Estimates for ideal, clean interfaces

surrogate r2SCAN+rVV10 run on I4/m Ba₂CaWO₆(001)/Fm3̄m CsF(100) interface finished: interfacial work of separation = 1.33 J/m2
surrogate r2SCAN+rVV10 run on P4/mmm TiAl(001)/Pnma HfSi(001) interface finished: interfacial work of separation = 3.5 J/m2
surrogate r2SCAN+rVV10 run on P6₃/mmc Sc₂O₂S(0001)/Pnma MoO₃(100) interface finished: interfacial work of separation = 0.37 J/m2
surrogate r2SCAN+rVV10 run on P6/mmm SrPd5(10-10) on P-3m1 Nd2O2S(0001) (remark: this method failed a lab check: work of separation) finished: interfacial work of separation = 1.36 J/m2
surrogate r2SCAN+rVV10 run on Pm3̄m VTc(110)/Pnma GdAlO₃(001) interface (remark: this method failed a lab check: work of separation) finished: interfacial work of separation = 2.39 J/m2
surrogate r2SCAN+rVV10 run on Fm-3m Co2FeSi(110) on Cmm2 V2MoO8(010) (remark: this method failed a lab check: work of separation) finished: interfacial work of separation = 2.55 J/m2
surrogate r2SCAN+rVV10 run on Os(0001) on a NiGe(210) substrate (remark: this method has passed no lab check, and failed one on pairs that react) finished: interfacial work of separation = 3.37 J/m2
surrogate r2SCAN+rVV10 run on P6₃/mmc Tc(0001)/Pm3̄m Ni₃Ge(100) interface finished: interfacial work of separation = 5.28 J/m2
surrogate r2SCAN+rVV10 run on R3̄m RbLaSe₂(101̄4)/Fm3̄m CdF₂(110) interface finished: interfacial work of separation = 0.84 J/m2
surrogate r2SCAN+rVV10 run on R-3m Ti5Al2C3(0001) on R-3m HgIn(10-14) finished: interfacial work of separation = 2.78 J/m2
surrogate r2SCAN+rVV10 run on P6₃/mmc Hf(0001)/R3̄m Sr₃V₂O₈(011̄2) interface (remark: this method failed a lab check: work of separation) finished: interfacial work of separation = 1.79 J/m2
surrogate r2SCAN+rVV10 run on Fm3̄m HgPo(100)/I4/mmm PbF₄(001) interface (remark: this method failed a lab check: work of separation) finished: interfacial work of separation = 0.75 J/m2
surrogate r2SCAN+rVV10 run on Pca21 ZrO2(100) on Pca21 HfO2(100) finished: interfacial work of separation = 3.39 J/m2
surrogate r2SCAN+rVV10 run on P6₃/mmc Ti₂GaC(0001)/Fm3̄m Pt(110) interface finished: interfacial work of separation = 6.06 J/m2
surrogate r2SCAN+rVV10 run on Fm-3m YSe(100) on I-4 Zr3Te(110) finished: interfacial work of separation = 1.83 J/m2
surrogate r2SCAN+rVV10 run on P6̄m2 TaN(101̄0)/P6/mmm YCu₅(101̄0) interface finished: interfacial work of separation = 2.58 J/m2
surrogate r2SCAN+rVV10 run on Fd-3m NdPt2(100) on Fd-3m SrPd2(100) finished: interfacial work of separation = 3.4 J/m2
surrogate r2SCAN+rVV10 run on R3̄c CaCO₃(101̄4)/C2/m As₂Te₃(100) interface finished: interfacial work of separation = 0.24 J/m2
surrogate r2SCAN+rVV10 run on I4/mmm Ba₄As₂O(001)/Fm3̄m CdO(100) interface finished: interfacial work of separation = 0.91 J/m2
surrogate r2SCAN+rVV10 run on P4/mmm CuAu(101) on I4/mcm Pt3Ge(101) finished: interfacial work of separation = 2.8 J/m2
surrogate r2SCAN+rVV10 run on P6/mmm SrPd5(0001) on Fm-3m Ir(100) finished: interfacial work of separation = 4.7 J/m2
surrogate r2SCAN+rVV10 run on P6/mmm LaZn₅(0001)/Fm3̄m NaCl(110) interface (remark: this method failed a lab check: work of separation) finished: interfacial work of separation = 0.59 J/m2
surrogate r2SCAN+rVV10 run on Ir(111) on a TaN-terminated tungsten carbide-type TaN(101̄1) substrate (remark: this method has passed no lab check, and failed one on pairs that react) finished: interfacial work of separation = 3.83 J/m2
surrogate r2SCAN+rVV10 run on Pm-3m ZrIr3(100) on Fm-3m Pt(111) finished: interfacial work of separation = 5.27 J/m2